Formula, Method, Remark, CBO (InAs relative to Hg₀.₀₆₂₅Mg₀.₉₃₇₅Te) [eV]
"HgₓMg₁₋ₓTe (x = 0.0625)/InAs, (001) orientation, at the in-plane lattice constant of In₀.₈₁₂₅Al₀.₁₈₇₅Sb", ML-HSE06+SOC, this method failed a lab check, -1.6